Calculated results with some random noise added

* zinc-blende aluminum arsenide (F-43m, no. 216), oxygen-on-arsenic substitution adjacent to the aluminum vacancy (O_As–V_Al): approximate HSE06 (remark: v_Al can rearrange into a lower defect) pair binding energy (O_As^{•} + V_Al′′′ ⇌ (O_As–V_Al)′′, positive if bound) 2.8 eV
* bixbyite scandium oxide, diffusion of interstitial tin, neutral: approximate r2SCAN three-dimensional migration energy 2.61 eV
* 4H-silicon carbide, chlorine-on-carbon substitution adjacent to oxygen in an interstitial position (Cl_C–O_i): approximate HSE06 transition level ε(3+/+) measured from the VBM 0.17 eV
* InGaZnO4 (P2/m), Li on Zn's site next to Li on Zn's site, an ordered alloy: approximate HSE06 (remark: the host may rearrange around Li_Zn–Li_Zn(0)) pair binding energy (neutral pair from neutral constituents, positive if bound) 0.45 eV
* h-boron nitride, beryllium-on-boron substitution adjacent to nitrogen on the boron site (Be_B–N_B): approximate HSE06 pair binding energy (Be_B′ + N_B^{×} ⇌ (Be_B–N_B)′, positive if bound) 0.7 eV
* monoclinic hafnium oxide (P21/c, no. 14), nitrogen in an interstitial position adjacent to nitrogen in an interstitial position (N_i–N_i): approximate HSE06 transition level ε(4+/2+) measured from the VBM 1.3 eV
* BAs (F-43m), Mn migration by the interstitial mechanism, zinc-blende, charge +1, unpaired electrons: 4: approximate HSE06 three-dimensional migration energy 1.38 eV
* monoclinic zirconia, hafnium-on-zirconium substitution adjacent to a silicon-on-zirconium substitution (Hf_Zr–Si_Zr): approximate HSE06 transition level ε(0/−) measured from the VBM 4.52 eV
* wurtzite zinc oxide, diffusion of interstitial nickel, +2 charge state, unpaired electrons: 2: approximate HSE06 (0 0 1) in-plane migration barrier 1.12 eV
* tungstenite (tungsten disulfide) (P63/mmc, no. 194), titanium-on-tungsten substitution (Ti_W): approximate HSE06 transition level ε(0/−) measured down from the CBM 1.67 eV
* wurtzite gallium nitride (P63mc, no. 186), boron-on-gallium substitution adjacent to beryllium in an interstitial position (B_Ga–Be_i): approximate HSE06 transition level ε(2+/0) measured from the VBM 2.91 eV
* w-aluminum nitride, calcium-on-aluminum substitution adjacent to an yttrium-on-aluminum substitution (Ca_Al–Y_Al): approximate HSE06 transition level ε(+/0) measured from the VBM 0.63 eV